Machine-learning estimates, not calculations

crystal & method & remark & interfacial work of separation [J m-2] \\
\hline
Tl (0001)/AlF$_{3}$ (11$\bar{2}$0) interface & ML-predicted r2SCAN+rVV10 & this method failed a lab check: a work of adhesion's change between two substrates & 0.3 \\
Zn (0001) [P6$_{3}$/mmc]/Ni$_{3}$N (10$\bar{1}$1) [P6$_{3}$22] & ML-predicted r2SCAN+rVV10 & - & 3.69 \\
Be (0001) [P6$_{3}$/mmc]/As$_{2}$SO$_{6}$ (001) [P2$_{1}$2$_{1}$2] & ML-predicted r2SCAN+rVV10 & this method failed a lab check: work of separation & 0.5 \\
WC (10$\bar{1}$1) [P$\bar{6}$m2]/Ni$_{2}$Si (001) [Pnma] & ML-predicted r2SCAN+rVV10 & - & 4.96 \\